Properties predicted by machine learning for possibly hypothetical materials:

| Crystal | Theory | Result |
|---|---|---|
| orthorhombic BaPdS2(110)/cubic BaSnO3(100) heterostructure | ML-r2SCAN+rVV10 with HSE06 band edges | hole barrier from BaPdS2 into BaSnO3 2.1 eV |
| tetragonal Ag2ZnSnS4(001)/tetragonal CaZnF4(001) heterostructure | ML-r2SCAN+rVV10 with HSE06 band edges | hole barrier from Ag2ZnSnS4 into CaZnF4 5.0 eV |
| cubic AlP(110)/cubic Ag2O(110) heterostructure | ML-r2SCAN+rVV10 with HSE06 band edges | hole barrier from AlP into Ag2O 0.0 eV |
| P-43m Cu3TaSe4(110) on R3c ZnSnO3(11-20) | ML-r2SCAN+rVV10 with HSE06 band edges | hole barrier from Cu3TaSe4 into ZnSnO3 2.5 eV |
| rhombohedral Al2O3(0001)/rhombohedral GeTe(11-20) heterostructure | ML-r2SCAN+rVV10 with HSE06 band edges | hole barrier from Al2O3 into GeTe -3.2 eV |
| monoclinic SrAl4O7(001)/cubic ZnTe(100) heterostructure | ML-r2SCAN+rVV10 with HSE06 band edges | hole barrier from SrAl4O7 into ZnTe -2.8 eV |
| tetragonal Si3Ge(112) [diamond structure (110)]/tetragonal CuInSe2(101) heterostructure, fit 2 | ML-r2SCAN+rVV10 with HSE06 band edges | hole barrier from Si3Ge into CuInSe2 0.4 eV |
| orthorhombic Ag5SbS4(010)/cubic CsF(100) heterostructure | ML-r2SCAN+rVV10 with HSE06 band edges | hole barrier from Ag5SbS4 into CsF 1.1 eV |